Values estimated by a neural network for possibly hypothetical materials (not simulated directly).

With ML-r2SCAN, we obtain for trigonal Tb-Mo-Ru compound Tb2MoRu3 in P312 a ħω_p of 3.17 eV.
Calculations on rhombohedral TiSiB2Mo4 in R3m with ML-r2SCAN, from the Fermi surface yield a mean plasma frequency of 4.19 eV.
Calculations on orthorhombic Hf-Co-Ga compound HfCoGa in Pnma with ML-r2SCAN yield a ħω_p of 2.32 eV.
Calculations on trigonal platinum gallium selenide Pt2GaSe3 in P-3m1 with ML-r2SCAN+rVV10 yield a ħω_p of 2.68 eV.
With ML-r2SCAN, we obtain for monoclinic Ag-In-Ga compound Ag8In2Ga in C2/m a ħω_p of 7.09 eV.
Calculations on La2RhAu4Sn3 in P-4m2 with ML-r2SCAN yield a ħω_p of 3.79 eV.
With ML-r2SCAN, we obtain for monoclinic MnZn2Fe2P4Pd2 in P2/m a ħω_p of 2.37 eV.
Calculations on orthorhombic Ir-Mg-Zn compound IrMgZn3 in Cmcm with ML-r2SCAN yield a ħω_p of 4.97 eV.
Calculations on rhombohedral barium palladium zinc boride Ba2Pd6ZnB in R-3m with ML-r2SCAN yield a ħω_p of 2.90 eV.
Calculations on orthorhombic calcium iridium antimonide Ca2Ir2Sb in Immm with ML-r2SCAN yield a ħω_p of 4.02 eV.
With ML-r2SCAN+rVV10, we obtain for Cd2PuGeTe5 in Cmc21 a ħω_p of 0.78 eV.
With ML-r2SCAN, we obtain for tetragonal Sc-Nb-Fe compound Sc3NbFe4 in I4/mmm a ħω_p of 3.71 eV.
With ML-r2SCAN, we obtain for orthorhombic nickel gold germanide Ni6Au5Ge in Cmmm a ħω_p of 4.50 eV.
Calculations on trigonal magnesium antimonide Mg20Sb13 in P-3 with ML-r2SCAN+rVV10 yield a ħω_p of 1.23 eV.
With ML-r2SCAN, we obtain for orthorhombic calcium nickel silicide Ca3NiSi2 in Pnma a ħω_p of 2.13 eV.
With ML-r2SCAN, we obtain for hexagonal manganese vanadium selenide MnV3Se8 in P63mc a ħω_p of 1.17 eV.
Calculations on tetragonal Ni5SCu in P4/mmm with ML-r2SCAN yield a ħω_p of 3.21 eV.
With ML-r2SCAN, we obtain for tetragonal Ta-Ti-Sn compound Ta4Ti4Sn11 in P-4m2 a ħω_p of 1.93 eV.
Calculations on hexagonal Ta3Ti10Nb4ZnMo in P-6m2 with ML-r2SCAN yield a ħω_p of 2.82 eV.
Calculations on hexagonal Sr-Ir-Au-In compound SrIr3AuIn in P-6m2 with ML-r2SCAN yield a ħω_p of 4.11 eV.
With ML-r2SCAN, we obtain for monoclinic Cu-Co-In compound Cu2CoIn4 in C2/m a ħω_p of 4.48 eV.
Calculations on YHf4N4 in R-3m with ML-r2SCAN yield a ħω_p of 3.99 eV.
Calculations on monoclinic Sr-Rh-Ga compound Sr2Rh2Ga3 in C2/m with ML-r2SCAN yield a ħω_p of 3.53 eV.
With ML-r2SCAN, we obtain for hexagonal La-Ag-Cu compound LaAgCu in P-62m a ħω_p of 3.48 eV.